Surrogate-model predictions

- hexagonal TaB2(10-11)/cubic Ir(111) junction: surrogate r²SCAN+rVV10 work of separation 4.08 J m⁻²
- P4/mmm MnGa(001) on Pm-3m BaMoO3(100): surrogate r²SCAN+rVV10 work of separation 3.4 J m⁻²
- WO3(010)/Ag(001) interface: surrogate r²SCAN+rVV10 (remark: this method failed a lab check: a work of adhesion's change between two substrates) work of separation 0.65 J m⁻²
- cubic Ac(111)/cubic VH2(111) junction: surrogate r²SCAN+rVV10 work of separation 1.87 J m⁻²
- cubic LaZn(100)/tetragonal La2BiO2(103) junction: surrogate r²SCAN+rVV10 work of separation 1.47 J m⁻²
- cubic PtIn2(110)/cubic Cu3Au(100) junction: surrogate r²SCAN+rVV10 work of separation 2.55 J m⁻²
- tetragonal HfH2(112)/orthorhombic PbZrO3(100) junction: surrogate r²SCAN+rVV10 (remark: this method failed a lab check: work of separation) work of separation 1.25 J m⁻²
- tetragonal Ni3P(100)/tetragonal TiAlN2(001) [rock salt (100)] junction: surrogate r²SCAN+rVV10 work of separation 2.9 J m⁻²
- tetragonal Ba2ZnN2(001)/cubic CaO(100) junction: surrogate r²SCAN+rVV10 work of separation 0.65 J m⁻²
- tetragonal V8N(110)/cubic LaPb3(110) junction: surrogate r²SCAN+rVV10 work of separation 2.46 J m⁻²
- cubic Al(111)/orthorhombic Ag2SO4(001) junction: surrogate r²SCAN+rVV10 (remark: this method failed a lab check: work of separation) work of separation 1.59 J m⁻²
- hexagonal Re(10-11)/monoclinic MoO2(10-1) junction: surrogate r²SCAN+rVV10 work of separation 3.59 J m⁻²
- P213 OsSi(100) on I-42m Ag2BaGeS4(001): surrogate r²SCAN+rVV10 work of separation 1.72 J m⁻²
- cubic LaNi2(110)/cubic YPd3(110) junction: surrogate r²SCAN+rVV10 work of separation 3.21 J m⁻²
- cubic ThGe(100)/hexagonal BeO(10-10) junction: surrogate r²SCAN+rVV10 (remark: this method failed a lab check: work of separation) work of separation 1.33 J m⁻²
- Ca-terminated CaSnO3(010)/Al(111) interface: surrogate r²SCAN+rVV10 (remark: this method failed a lab check: a work of adhesion's change between two substrates) work of separation 1.3 J m⁻²
- cubic VH2(111)/cubic Co2MnSi(211) junction: surrogate r²SCAN+rVV10 work of separation 2.85 J m⁻²
- cubic CoSi(110)/cubic TmAu(110) junction: surrogate r²SCAN+rVV10 work of separation 2.92 J m⁻²
- orthorhombic LaRh(010)/rhombohedral BiI3(01-12) junction: surrogate r²SCAN+rVV10 (remark: this method failed a lab check: work of separation) work of separation 1.5 J m⁻²
- cubic HfMo2(100)/orthorhombic Cr3C(011) junction: surrogate r²SCAN+rVV10 work of separation 5.13 J m⁻²
- orthorhombic Ru4Si3(001)/orthorhombic Zn2PN3(100) junction: surrogate r²SCAN+rVV10 (remark: this method failed a lab check: work of separation) work of separation 1.79 J m⁻²
- hexagonal MoN(10-11)/cubic SrHg(110) junction: surrogate r²SCAN+rVV10 work of separation 2 J m⁻²
- tetragonal TaMoN(001)/rhombohedral B13C2(01-15) junction: surrogate r²SCAN+rVV10 work of separation 1.78 J m⁻²
- cubic ZnSe2(100)/cubic Na3OCl(100) junction: surrogate r²SCAN+rVV10 work of separation 1.11 J m⁻²
- cubic TbZn(110)/tetragonal Fe2B(211) junction: surrogate r²SCAN+rVV10 work of separation 3.22 J m⁻²
- W2C(101)/Ca(111) interface: surrogate r²SCAN+rVV10 (remark: this method has passed no lab check, and failed one on pairs that react) work of separation 2.48 J m⁻²
- cubic Po(100)/cubic TaN(100) junction: surrogate r²SCAN+rVV10 work of separation 1.17 J m⁻²
- cubic YNi2(110)/hexagonal V2GaC(10-10) junction: surrogate r²SCAN+rVV10 work of separation 2.66 J m⁻²
- cubic CoSi2(111)/cubic V3Si(100) junction: surrogate r²SCAN+rVV10 work of separation 4.04 J m⁻²
- cubic Ta(100)/cubic TaN(100) junction: surrogate r²SCAN+rVV10 work of separation 2.9 J m⁻²
- cubic PrB6(111)/cubic MgPd(111) junction: surrogate r²SCAN+rVV10 work of separation 2.04 J m⁻²
- Fm-3m LaTe(100) on Pm-3m ErMg(100): surrogate r²SCAN+rVV10 work of separation 1.32 J m⁻²